Estimates, from a fitted model

For each compound: ML-estimated static dielectric constant; ML-estimated room-temperature thermal conductivity [W/(m K)]; ML-estimated E_g [electron volts]; ML-estimated characteristic Debye temperature [K]; ML-estimated enthalpy of formation [eV/atom]
Hf3PbO8 = 20.1 4.26 3.48 380 -3.10
Lu4BiCrSi6O21 = 9.9 2.79 3.75 480 -3.17
MgHfSb2O8 = 13.8 13.5 4.18 540 -2.45
YTeClO4 = 9.0 3.30 3.76 310 -2.22
Pr2Mo3O12 = 11.0 2.08 3.58 310 -2.61
Dy0.7Ca0.3MnO3 = 19.9 2.68 1.45 510 -2.92
IN0.95Si0.05 (F-43m) = 6.4 1.87 2.02 120 0.47
KLiO = 10.0 3.04 4.05 400 -1.64